These calculated values have been blurred a little, so none is exact.

[approximate DFT-r2SCAN] The (0 0 1) in-plane migration barrier for Ti migration by the vacancy mechanism in BeO (P63mc, wurtzite, on Be's site, paired with a vacancy of Be, charge 0) is 2.42 eV.
The approximate DFT-r2SCAN migration energy along [0 0 1] for Mo migration by the interstitial mechanism in GeO2 (P3121, α-quartz, charge +2, unpaired electrons: 2) is about 1.5 eV.
This section concerns He migration by the interstitial mechanism in YF3 (Pnma, orthorhombic, charge 0), whose migration energy along [0 1 0] in approximate DFT-HSE06 is about 0.4 eV.
For the migration energy (Em) for three-dimensional transport of germanium diffusing interstitially in zincblende boron arsenide (charge state +2) (remark: In r2SCAN a form with the displaced host atom further from the guest, or the host further rearranged, lies up to 0.7 eV below the lowest compact form), approximate DFT-HSE06 yields about 1.60 eV.
We consider vacancy-assisted diffusion of substitutional tin on rhodium sites in fcc rhodium, for which the approximate DFT-r2SCAN migration energy (Em) for three-dimensional transport is about 1.86 eV.
System: Sc migration by the vacancy mechanism in Al2O3 (R-3c, corundum, on Al's site, paired with a vacancy of Al, charge -3); functional: approximate DFT-r2SCAN; migration energy (Em) for three-dimensional transport: 2.59 eV.
Result for iron diffusing interstitially in monoclinic zirconia (charge state 0, unpaired electrons: 2), approximate DFT-r2SCAN level, (1 0 0) in-plane migration barrier: 1.98 eV.
Here the migration energy (Em) for three-dimensional transport for chromium diffusing interstitially in zincblende boron arsenide (charge state +1, unpaired electrons: 5) is given by approximate DFT-HSE06 as 2.1 eV.
For arsenic diffusing interstitially in polar orthorhombic hafnium oxide (charge state +5), approximate DFT-HSE06 gives the migration energy along [0 0 1] as 2.8 eV.
For aluminum diffusing interstitially in diamond-cubic carbon (charge state +3), we find the approximate DFT-r2SCAN migration energy (Em) for three-dimensional transport to be 2.01 eV.
For La migration by the vacancy mechanism in GaN (P63mc, wurtzite, on Ga's site, paired with a vacancy of Ga, charge -3), the approximate DFT-HSE06 (0 0 1) in-plane migration barrier is about 3.06 eV.
Note that the approximate DFT-r2SCAN migration energy (Em) for three-dimensional transport for Pt migration by the interstitial mechanism in Si (Fd-3m, diamond-cubic, charge 0) is about 0.34 eV.
What does approximate DFT-HSE06 give for the migration energy (Em) for three-dimensional transport of vacancy-assisted diffusion of substitutional indium on zinc sites in zincblende zinc sulfide (charge state -1)? about 1.43 eV.
If approximate DFT-r2SCAN is used for Ta migration by the interstitial mechanism in CdTe (F-43m, zinc-blende, charge +2, unpaired electrons: 3) (remark: The search reached its limit of time before it had tried every likely hop, so a lower path is likelier than usual; If the spin changes on the way, to 1 unpaired electrons, the barrier in r2SCAN could be as low as 0.87 eV), the resulting migration energy (Em) for three-dimensional transport is 1.34 eV.
